A fitted model's guesses for known or invented materials (not calculations)

formula, symmetry, theory, result
orthorhombic CaAgIn4, No. 63, ML-DFT (r2SCAN), plasma energy ħω_p (r2SCAN) 4.89 eV
rhombohedral Zr3Ti3Cr2Se16, No. 166, ML-r2SCAN+rVV10, bare plasma frequency ωpl 1.66 eV
tetragonal RhMg2Pd5, No. 139, ML-DFT (r2SCAN), bare plasma frequency ωpl 4.38 eV
orthorhombic Sr3Pt3Zn7, No. 38, ML-DFT (r2SCAN), bare plasma frequency ωpl 4.02 eV
orthorhombic ZnIn6Sn2Pt5, No. 60, ML-DFT (r2SCAN), bare plasma frequency ωpl 4.99 eV
Ca6Y5Zn10Au6, P-6m2, ML-DFT (r2SCAN), bare plasma frequency ωpl 3.11 eV
tetragonal Ti2Nb2Pd, No. 139, ML-DFT (r2SCAN), bare plasma frequency ωpl 4.50 eV
rock-salt plutonium monobismuthide, -, ML-r2SCAN+rVV10, bare plasma frequency ωpl 1.35 eV
Hf3ZrCr12Ga10Ni6, P-3m1, ML-DFT (r2SCAN), bare plasma frequency ωpl 1.57 eV
hexagonal ordered Sr0.875Ca0.125, No. 187, ML-DFT (r2SCAN), bare plasma frequency ωpl 2.01 eV
tetragonal Sr2Pt4Ge3As, No. 115, ML-DFT (r2SCAN), bare plasma frequency ωpl 4.47 eV
Ba2GaN2, C2/m, ML-DFT (r2SCAN), bare plasma frequency ωpl 1.50 eV
orthorhombic Ti4MoNi3, No. 25, ML-DFT (r2SCAN), bare plasma frequency ωpl 3.04 eV
tetragonal NiBi4, No. 123, ML-DFT (r2SCAN), bare plasma frequency ωpl 5.19 eV
CeGeOS2, P21/m, ML-DFT (r2SCAN), bare plasma frequency ωpl 1.56 eV
tetragonal BaZn2AlSi, No. 107, ML-DFT (r2SCAN), bare plasma frequency ωpl 4.43 eV